{"formula": "Rh3Se8 in contact with Si(111)", "xc": "ML-r2SCAN with HSE06 band edges", "remark": "this method failed a lab check", "ΦBn [eV]": 0.35}
{"formula": "CaAg in contact with Si(100), with Cl segregation", "xc": "ML-r2SCAN with HSE06 band edges", "remark": "this method failed a lab check", "ΦBn [eV]": 0.31}
{"formula": "LaC2 in contact with AlGaN2(0001)", "xc": "ML-r2SCAN with HSE06 band edges", "remark": "this method failed a lab check", "ΦBn [eV]": 0.77}
{"formula": "PdBi2 in contact with AlN(10-10)", "xc": "ML-r2SCAN with HSE06 band edges", "remark": "this method failed a lab check", "ΦBn [eV]": 2.95}
{"formula": "HfPd3 in contact with GaN(000-1)", "xc": "ML-r2SCAN with HSE06 band edges", "remark": "this method failed a lab check", "ΦBn [eV]": 1.12}
{"formula": "NiP3 on SiGe(001)", "xc": "ML-r2SCAN with HSE06 band edges", "remark": "this method failed a lab check", "ΦBn [eV]": 0.51}
{"formula": "Ta2C on c-BN(001)", "xc": "ML-r2SCAN with HSE06 band edges", "remark": "this method failed a lab check", "ΦBn [eV]": 2.81}
{"formula": "RhBi in contact with BeTe(110)", "xc": "ML-r2SCAN with HSE06 band edges", "remark": "this method failed a lab check", "ΦBn [eV]": 1.89}
{"formula": "NbSi2 in contact with N-terminated diamond(111)", "xc": "ML-r2SCAN with HSE06 band edges", "remark": "this method failed a lab check", "ΦBn [eV]": 1.29}
{"formula": "WC on CdTe(001)", "xc": "ML-r2SCAN with HSE06 band edges", "remark": "this method failed a lab check", "ΦBn [eV]": 0.38}
{"formula": "Ni3Al in contact with Si(111)", "xc": "ML-r2SCAN with HSE06 band edges", "remark": "this method failed a lab check", "ΦBn [eV]": 0.57}
{"formula": "Sc3Si5 in contact with Ge(100)", "xc": "ML-r2SCAN with HSE06 band edges", "remark": "this method failed a lab check", "ΦBn [eV]": 0.19}
{"formula": "MoSi2 on AlGaN2(10-10)", "xc": "ML-r2SCAN with HSE06 band edges", "remark": "this method failed a lab check", "ΦBn [eV]": 1.45}
{"formula": "YCu2 in contact with Ge(100)", "xc": "ML-r2SCAN with HSE06 band edges", "remark": "this method failed a lab check", "ΦBn [eV]": 0.25}
{"formula": "NiSi in contact with β-Ga2O3(010)", "xc": "ML-r2SCAN with HSE06 band edges", "remark": "this method failed a lab check", "ΦBn [eV]": 0.47}
{"formula": "Nb4N5 in contact with β-Ga2O3(010)", "xc": "ML-r2SCAN with HSE06 band edges", "remark": "this method failed a lab check", "ΦBn [eV]": 0.32}
{"formula": "V3Sn on InGaP2(001)", "xc": "ML-r2SCAN with HSE06 band edges", "remark": "this method failed a lab check", "ΦBn [eV]": 0.84}
{"formula": "HfRu on CdZnTe2(110)", "xc": "ML-r2SCAN with HSE06 band edges", "remark": "this method failed a lab check", "ΦBn [eV]": 0.42}
{"formula": "YPt2 in contact with SiGe(100)", "xc": "ML-r2SCAN with HSE06 band edges", "remark": "this method failed a lab check", "ΦBn [eV]": 0.56}
{"formula": "HfW2 in contact with AlSb(001)", "xc": "ML-r2SCAN with HSE06 band edges", "remark": "this method failed a lab check", "ΦBn [eV]": 0.94}
{"formula": "Rh3Te2 in contact with AlGaN2(000-1)", "xc": "ML-r2SCAN with HSE06 band edges", "remark": "this method failed a lab check", "ΦBn [eV]": 2.88}
{"formula": "TiCu2Al in contact with Si(100), with Sb segregation", "xc": "ML-r2SCAN with HSE06 band edges", "remark": "this method failed a lab check", "ΦBn [eV]": 0.24}
{"formula": "V3Sb in contact with CdS(0001)", "xc": "ML-r2SCAN with HSE06 band edges", "remark": "this method failed a lab check", "ΦBn [eV]": -0.11}
{"formula": "HfAl3 on AlN(10-10)", "xc": "ML-r2SCAN with HSE06 band edges", "remark": "this method failed a lab check", "ΦBn [eV]": 2.40}
{"formula": "ErAs on CdSe(10-10)", "xc": "ML-r2SCAN with HSE06 band edges", "remark": "this method failed a lab check; 4f levels left out", "ΦBn [eV]": -0.10}
{"formula": "LaPt5 in contact with β-Ga2O3(001)", "xc": "ML-r2SCAN with HSE06 band edges", "remark": "this method failed a lab check", "ΦBn [eV]": 0.62}
{"formula": "YPt2 in contact with ZnO(0001)", "xc": "ML-r2SCAN with HSE06 band edges", "remark": "this method failed a lab check", "ΦBn [eV]": -0.43}
{"formula": "Fe3Ga in contact with diamond(111)", "xc": "ML-r2SCAN with HSE06 band edges", "remark": "this method failed a lab check", "ΦBn [eV]": 4.12}
{"formula": "OsB2 on InGaP2(110)", "xc": "ML-r2SCAN with HSE06 band edges", "remark": "this method failed a lab check", "ΦBn [eV]": 0.69}
{"formula": "Ta5Si3 on F-terminated diamond(111)", "xc": "ML-r2SCAN with HSE06 band edges", "remark": "this method failed a lab check", "ΦBn [eV]": 0.79}
{"formula": "ZrZn2 in contact with diamond(100)", "xc": "ML-r2SCAN with HSE06 band edges", "remark": "this method failed a lab check", "ΦBn [eV]": 4.03}
{"formula": "HfSi in contact with InAlP2(110)", "xc": "ML-r2SCAN with HSE06 band edges", "remark": "this method failed a lab check", "ΦBn [eV]": 0.95}